Neural-network predictions:

Calculations on Na on Ge's site in GeO [Pca21] (in the growth that favours it most) with ML-r2SCAN+rVV10 with HSE06 band edges (remark: further charges may be stable) yield a defect formation energy at mid-gap of 0.03 eV.

Calculations on a H<sub>i</sub> center in rhombohedral Ta<sub>2</sub>W<sub>2</sub>O<sub>11</sub> [R-3m, #166] with an ML model of the study of a defect (r2SCAN+rVV10, against HSE06's band edges) (remark: further charges may be stable) yield a defect formation energy for a midgap Fermi level, minimized over the allowed atomic chemical potentials of -0.42 eV.

Calculations on a Mn<sub>Al</sub> center in orthorhombic Sr<sub>3</sub>AlSb<sub>2</sub>P [Cmce, #64] with an ML model of the study of a defect (r2SCAN+rVV10, against HSE06's band edges, with one trapped carrier's self-interaction removed) (remark: further charges may be stable) yield a defect formation energy for a midgap Fermi level, minimized over the allowed atomic chemical potentials of 0.49 eV.

Calculations on Nb on Mo's site in MoO3 [P21/c] (in the growth that favours it most) with ML-r2SCAN with HSE06 band edges (remark: further charges may be stable) yield a defect formation energy at mid-gap of 1.99 eV.

With ML-r2SCAN+rVV10 with HSE06 band edges, we obtain for a S<sub>i</sub> center in monoclinic Mg<sub>6</sub>Hg<sub>4</sub>SeS<sub>9</sub> [P2/c, #13] (in the growth that favours it most) (remark: further charges may be stable) a defect formation energy at mid-gap of 1.34 eV.

Calculations on Se on Sb's site in InSbS3 [Pnma] (in the growth that favours it most) with ML-r2SCAN+rVV10 with HSE06 band edges (remark: further charges may be stable) yield a defect formation energy at mid-gap of 0.91 eV.

With an ML model of the study of a defect (r2SCAN, against HSE06's band edges), we obtain for a H<sub>i</sub> center in tetragonal Ag<sub>2</sub>BeSiS<sub>4</sub> [I-4, #82] (remark: further charges may be stable) a defect formation energy for a midgap Fermi level, minimized over the allowed atomic chemical potentials of 1.98 eV.

With ML-r2SCAN+rVV10 with HSE06 band edges, we obtain for Cu vacancy in CuPtIrS4 [Imma] (in the growth that favours it most) (remark: further charges may be stable) a defect formation energy at mid-gap of 0.49 eV.